Estimated by a model fitted to DFT

Calculations on Ru_i carrying total charge +1 in bixbyite In2O3 with surrogate r2SCAN yield a migration barrier of 1.18 eV.
With surrogate HSE06, we obtain for Te on O's site next to interstitial Li in monoclinic Ga2O3 a binding energy (positive if they attract) (Te_O(+4) + Li_i(+1) → Te_O–Li_i(+5)) of -0.81 eV.
Calculations on P on O's site next to interstitial N in monoclinic HfO2 (P21/c) with estimated HSE06 yield a binding energy at E_F = the conduction band's bottom of -0.34 eV.
Calculations on F on O's site next to interstitial Mn in α-Al2O3 with surrogate HSE06 (remark: shallow levels aren't counted) yield a transition level for -1/-2 relative to the VBM of 7.61 eV.
Calculations on Mg in place of one Si atom paired with P on the O site in zircon, ZrSiO4 with ML-predicted HSE06 (remark: shallow levels aren't counted) yield a E(-1/-2) − E_VBM of 3.85 eV.
Calculations on P_Ti + V_Ti complex in TiN (Fm-3m) (rock-salt) with ML-estimated r2SCAN yield a migration barrier of 3.7 eV.
Calculations on interstitially diffusing In with charge +1 in cuprite Cu2O with surrogate r2SCAN yield a hopping barrier for long-range diffusion of 0.42 eV.
With ML-predicted HSE06, we obtain for a complex of cadmium in place of one tin atom and substitutional scandium on the tin sublattice in rutile SnO2 (remark: shallow levels aren't counted) a thermodynamic -1/-2 level above the valence band of 1.5 eV.
With ML-estimated r2SCAN, we obtain for the 0 state of Si-site S with an adjacent Si vacancy in 4H-SiC a long-range migration barrier of 5.17 eV.
Calculations on the Ge_Ga-C_i complex in wurtzite GaN with estimated HSE06 (remark: shallow levels aren't counted) yield a thermodynamic charge transition level (+1/0) from the valence band of 2.32 eV.
Calculations on a nearest-neighbor pair of a cobalt interstitial and boron in place of one germanium atom in zinc-blende SiGe (F-43m) (an ordered alloy) with estimated HSE06 yield a binding energy (positive if they attract) (B_Ge(-1) + Co_i(+1) → B_Ge–Co_i(0)) of 0.48 eV.
Calculations on a nearest-neighbor pair of an I_Si substitution and substitutional arsenic on the silicon sublattice in silicon with ML-HSE06 yield an energy lowering upon pairing, As_Si(+1) + I_Si(0) + e⁻ → As_Si–I_Si(0) of 1.02 eV.
Calculations on the Ti_Ga substitutional defect next to N at a site normally held by P in 3C-GaP with surrogate HSE06 (remark: shallow levels aren't counted) yield a +1/0 thermodynamic level below the CBM of 1.49 eV.
Calculations on an extra, interstitial hydrogen atom beside phosphorus substituting for carbon in diamond with estimated HSE06 yield a neutral complex dissociation energy of 2.38 eV.
Calculations on the Nb_Ga-S_As pair in zinc-blende GaAs with surrogate HSE06 yield a binding energy, neutral complex from neutral partners of 0.39 eV.
Calculations on interstitial vanadium diffusion in zinc blende ZnS (+1 charge state) with ML-estimated r2SCAN meta-GGA yield a migration barrier of 0.96 eV.
With surrogate HSE06, we obtain for Al on the Zn site next to a Nb atom occupying an In site in InGaZnO4 (P2/m) (an ordered alloy) a Fermi-level-dependent binding energy at the valence band's top of -0.51 eV.
Calculations on titanium on the boron site paired with interstitial beryllium in cubic BN with ML-HSE06 (remark: shallow levels aren't counted) yield a transition level above valence band (+3/+2) of 2.15 eV.
Calculations on Cl on the O sublattice directly beside an interstitial H atom in bixbyite Y2O3 with ML-HSE06 (remark: shallow levels aren't counted) yield a transition level above valence band (-1/-2) of 5.57 eV.
With estimated HSE06, we obtain for C at a site normally held by O paired with an interstitial H atom at nearest-neighbour distance in fluorite CeO2 a binding energy (positive if they attract) (C_O(-2) + H_i(+1) → C_O–H_i(-1)) of 1.24 eV.
With ML-predicted HSE06, we obtain for a single Sc atom replacing W and a single K interstitial side by side in bulk 2H-WS2 a binding energy (positive if they attract) (Sc_W(-2) + K_i(+1) → Sc_W–K_i(-1)) of 0.98 eV.
With ML-HSE06, we obtain for the Ca_Zr-Co_i complex in monoclinic ZrO2 (remark: shallow levels aren't counted) a -2/-3 ionization level above the VBM of 5.17 eV.
Calculations on C on Al's site next to Hf on Al's site in wurtzite AlN with ML-HSE06 yield a fixed-charge binding energy for C_Al(0) + Hf_Al(+1) → C_Al–Hf_Al(+1) of 0.97 eV.
With surrogate HSE06, we obtain for Ga on Sb's site next to interstitial O in zinc-blende GaSb (remark: shallow levels aren't counted) a transition level below conduction band (-1/-2) of 0.35 eV.
Calculations on substitutional Lu on the La sublattice next to a Zn atom occupying a La site in rhombohedral LaAlO3 (R-3c) with surrogate HSE06 yield a reaction energy gain for Lu_La(0) + Zn_La(-3) → Lu_La–Zn_La(-3) of 0.12 eV.
With ML-estimated HSE06, we obtain for a Bi_Ge substitution next to F replacing a Ge atom in diamond-cubic Ge (Fd-3m) (remark: shallow levels aren't counted) a distance of the 0/-1 level below the conduction band of 0.1 eV.
With ML-predicted HSE06, we obtain for a Mn interstitial beside a W atom occupying a Zr site in HfZrO4 (Pc) (an ordered alloy) (remark: shallow levels aren't counted) a ε(+6/+5) above the valence band maximum of 1.14 eV.
With ML-predicted HSE06, we obtain for diffusion of interstitial vanadium in rutile GeO2 (q = +2) a migration barrier of 1.17 eV.
Calculations on a nearest-neighbor pair of a F atom at an interstitial site and In at a La site in hexagonal La2O3 with ML-estimated HSE06 (remark: shallow levels aren't counted) yield a ε(-1/-3) − E_V of 4.74 eV.
With ML-predicted r2SCAN, we obtain for O_Ta–V_Ta pair in rock-salt TaC a migration barrier of 5.09 eV.
Calculations on barium at an aluminum site next to a Te_As substitution in B3 AlAs with ML-HSE06 yield a binding energy (positive if they attract) (Fermi level at the valence band's top) of -0.03 eV.
Calculations on Cu on In's site next to a vacancy of In in zinc-blende InP (F-43m) with ML-estimated HSE06 (remark: shallow levels aren't counted) yield a transition level below conduction band (+1/0) of 1.17 eV.